Machine-learning estimates, not calculations

Crystal, Method, Remark, Work of separation [J/m2]
film of Cmcm Zr₃AlN(021) on Fm3̄m LiCl(100), ML-estimated r2SCAN+rVV10, this method failed a lab check: work of separation, 0.71
film of I4/mcm Mo₂B(001) on P6₃/mmc Pt₂Si₃(101̄0), ML-estimated r2SCAN+rVV10, -, 3.85